Values estimated by a neural network for possibly hypothetical materials (not simulated directly)

When the Zn-Zr-Pd compound ZnZr₂Pd₃ (space group #123) is calculated with ML-r2SCAN, the reflectance at the local minimum of the reflection spectrum is 33 %.
We ran ML-r2SCAN on YBiIn (space group P63mc) and found that its reflectance at the local minimum of the reflection spectrum is 49 %.